Estimates, from a fitted model

Columns: ML-estimated band-gap energy [eV]; ML-estimated shear modulus [GPa]
KBiSb2S6 = 1.49, 13.9
Cs$_{3}$Bi$_{1.3}$Sb$_{0.7}$Br$_{9}$ = 2.42, 7.3
CaAg2SnSe4 = 1.29, 12.6
Hg$_{0.95}$Mn$_{0.05}$Te = 0.31, 14.2
MnF5 = 2.57, 12.4
Cs$_{2}$AgBi$_{0.42}$Sb$_{0.58}$Br$_{6}$ = 2.14, 8.9
AgIn$_{2}$SbTe$_{1.84}$Se$_{0.16}$ = 0.53, 15.7
AsBaKS4 = 2.93, 10.4
RbCuZrTe2.88O0.12 = 0.40, 16.4
Ba$_{3}$Sm$_{2}$Sb$_{4}$S$_{16}$ (#60) = 2.08, 18.1
Ca2Mn0.03Fe0.97SbO6 = 2.25, 84
Au$_{0.96}$Na$_{0.04}$Se = 0.86, 12.6
Na2PtI5.95Cl0.05O18 = 2.45, 17.8
Be$_{0.85}$V$_{0.15}$I$_{2}$ (#72) = 3.23, 8.6
SrAu(IO$_{3}$)$_{5}$ = 2.54, 15.6
BaTiTeF = 0.82, 26.4
PdVCl$_{4}$ = 1.89, 9.9
Ag$_{7}$Sb$_{0.04}$As$_{0.96}$Se$_{6}$ = 0.73, 11.8
CaGd$_{2}$Cr$_{2}$H$_{2}$O$_{8}$ = 3.31, 76
Dy$_{3}$Al$_{0.5}$Si$_{0.8}$Ge$_{0.2}$S$_{7}$ = 2.59, 34.9
Ga$_{0.832}$In$_{0.168}$As$_{0.1}$Sb$_{0.9}$ (#216) = 0.55, 31.1
BrLi$_{0.2}$Rb$_{0.8}$ = 6.62, 7.1
RbCuSe = 1.63, 19.3
Pr$_{0.03}$La$_{0.97}$H$_{3}$ = 1.91, 42.1